{"compound": "amorphous Zn-In-Ga-Sn-O (cation ratio Zn:In:Ga:Sn = 34:28:19:19)", "method": "ML-r²SCAN", "remark": "a learned potential made the glass", "dielectric constant κ (static)": 14.4}
{"compound": "amorphous Si-Ti-Ca-O (cation ratio Si:Ti:Ca = 44:28:28)", "method": "ML-r²SCAN", "remark": "a learned potential made the glass", "dielectric constant κ (static)": 10.6}
{"compound": "amorphous Nb-Ti-O (cation ratio Nb:Ti = 60:40)", "method": "ML-r²SCAN", "remark": "a learned potential made the glass", "dielectric constant κ (static)": 27.2}
{"compound": "amorphous N31Co69 at 3.029 g/cm³", "method": "ML-r²SCAN", "remark": "a learned potential made the glass", "dielectric constant κ (static)": 15.4}
{"compound": "amorphous Ge12B13Te46S29", "method": "ML-r²SCAN", "remark": "a learned potential made the glass", "dielectric constant κ (static)": 16.3}
{"compound": "amorphous Ta-Al-Nb-O (cation ratio Ta:Al:Nb = 67:29:4)", "method": "ML-r²SCAN", "remark": "a learned potential made the glass", "dielectric constant κ (static)": 14.4}
{"compound": "amorphous Al33.5Si5.5B2.9O43N15.1", "method": "ML-r²SCAN", "remark": "a learned potential made the glass", "dielectric constant κ (static)": 8.4}
{"compound": "amorphous Ge-doped ZnO (14 cation % Ge)", "method": "ML-r²SCAN", "remark": "a learned potential made the glass", "dielectric constant κ (static)": 11.8}
{"compound": "amorphous Zr49N31B20 oxynitride with 51% N", "method": "ML-r²SCAN", "remark": "a learned potential made the glass", "dielectric constant κ (static)": 22.3}
{"compound": "amorphous Si-Mg-Ti-O (cation ratio Si:Mg:Ti = 53:25:22)", "method": "ML-r²SCAN", "remark": "a learned potential made the glass", "dielectric constant κ (static)": 8.0}
{"compound": "amorphous arsenic-antimony-selenium-sulfur (12 at.% As, 47 at.% Sb, 6 at.% Se and 35 at.% S)", "method": "ML-r²SCAN", "remark": "a learned potential made the glass", "dielectric constant κ (static)": 25.7}
{"compound": "amorphous In10Sb8Se82", "method": "ML-r²SCAN", "remark": "a learned potential made the glass", "dielectric constant κ (static)": 15.0}
{"compound": "amorphous Al64B19Si17 oxynitride with 41% N", "method": "ML-r²SCAN", "remark": "a learned potential made the glass", "dielectric constant κ (static)": 8.1}
{"compound": "amorphous Ge29Ga26Se28Te17", "method": "ML-r²SCAN", "remark": "a learned potential made the glass", "dielectric constant κ (static)": 17.7}
{"compound": "amorphous IGZO (Zn:In:Ga = 66:31:3)", "method": "ML-r²SCAN", "remark": "a learned potential made the glass", "dielectric constant κ (static)": 13.7}
{"compound": "amorphous strontium-selenium-sulfur (30 at.% Sr, 27 at.% Se and 43 at.% S)", "method": "ML-r²SCAN", "remark": "a learned potential made the glass", "dielectric constant κ (static)": 12.5}
{"compound": "amorphous Ga-In-Sn-Si-O (cation ratio Ga:In:Sn:Si = 49:23:16:12)", "method": "ML-r²SCAN", "remark": "a learned potential made the glass", "dielectric constant κ (static)": 12.0}
{"compound": "amorphous Mo66Ba27Al7 oxynitride with 44% N", "method": "ML-r²SCAN", "remark": "a learned potential made the glass", "dielectric constant κ (static)": 16.0}
{"compound": "amorphous Al39.8Pb3.5O43.7N13", "method": "ML-r²SCAN", "remark": "a learned potential made the glass", "dielectric constant κ (static)": 10.1}
{"compound": "amorphous (Al0.68La0.21Y0.11)2O3", "method": "ML-r²SCAN", "remark": "a learned potential made the glass", "dielectric constant κ (static)": 13.2}
{"compound": "amorphous Hf-La-Al-O (cation ratio Hf:La:Al = 37:34:29)", "method": "ML-r²SCAN", "remark": "a learned potential made the glass", "dielectric constant κ (static)": 18.4}
{"compound": "amorphous Ga-Ta-Ti-O (cation ratio Ga:Ta:Ti = 41:36:23)", "method": "ML-r²SCAN", "remark": "a learned potential made the glass", "dielectric constant κ (static)": 16.1}
{"compound": "amorphous Si26.3La5Al4.7O57.6N6.4", "method": "ML-r²SCAN", "remark": "a learned potential made the glass", "dielectric constant κ (static)": 7.32}
{"compound": "amorphous Y/Al-doped ZrO2 (9 cation % Y and 6 cation % Al)", "method": "ML-r²SCAN", "remark": "a learned potential made the glass", "dielectric constant κ (static)": 22.8}